Formula  Symmetry  Case  Functional  Result
Mg<sub>10</sub>Ti<sub>5</sub>Ga<sub>6</sub>Sn<sub>2</sub>Sb<sub>4</sub>  P-4m2, No. 115  -  ML-r²SCAN  Young's modulus 111 GPa
FeZnMn<sub>2</sub>O<sub>6</sub>  C2/m, No. 12  -  ML-r2SCAN+U  highest magnetic moment on any atom 3.79 Bohr magnetons
CrNi<sub>5</sub>Pt<sub>2</sub>  Pbam, No. 55  -  ML-r²SCAN  characteristic Debye temperature Θ 397 K
LaMoAu<sub>3</sub>  P6<sub>3</sub>/mmc, No. 194  -  ML-r²SCAN  ħω_p (intraband, unscreened) 3.11 eV
Ba<sub>2</sub>Pd<sub>3</sub>PtGa<sub>4</sub>  P-4m2, No. 115  -  ML-r²SCAN  mean sound velocity v<sub>m</sub> 1.50 km/s
Mn<sub>4</sub>CrBi<sub>8</sub>  Cm, No. 8  -  ML-r²SCAN  Young's modulus 40.4 GPa
Ba<sub>2</sub>LaNbO<sub>6</sub>  R-3, No. 148  -  ML-r²SCAN  slope of E<sub>g</sub> versus pressure 14 meV/GPa
SrPdNiGe<sub>2</sub>  P4/nmm, No. 129  -  ML-r²SCAN  electronic DOS at the Fermi energy 0.483 per eV per atom
La<sub>2</sub>Pd<sub>2</sub>Al<sub>3</sub>  C2/m, No. 12  -  ML-r²SCAN  mass density 6.33 g/cm3
W<sub>5</sub>Ge<sub>3</sub>C  P6<sub>3</sub>/mcm, No. 193  -  ML-r²SCAN  bulk resistivity × electron mean free path 16.1 ×10⁻¹⁶ Ω m²
Ca2NiAlO4  P2/m  -  ML-r2SCAN+U  atomic volume 11.4 Å³ per atom
CdBaSe<sub>2</sub>  I-42d, No. 122  at a temperature of 300 K  ML-r2SCAN+rVV10  percentage contribution of four-phonon processes to the scattering of heat-carrying phonons 19.5